Machine-learning estimates (not simulated directly)

Task: estimate the ML-HSE06 with spin–orbit coupling result for the GaSb–Hg₀.₃₁₂₅Mg₀.₆₈₇₅Se₀.₃₁₂₅Te₀.₆₈₇₅ heterointerface, strained to In₀.₇₅Al₀.₂₅As₀.₃₁₂₅P₀.₁₂₅Sb₀.₅₆₂₅ (110) (remark: this method failed a lab check).
Answer: hole barrier from the first layer into the second 1.1 eV